Values estimated by a neural network (not first-principles results)

When orthorhombic InAuSe3 (Immm, No. 71) is calculated with ML-r2SCAN+rVV10, the estimated bandgap energy is 0.0 eV. We ran ML-DFT (r2SCAN) on the (111) cubic Au4Zn6Mg3Y3 surface (Pm-3, No. 200) and found that its surface energy is 1.2 J m-2.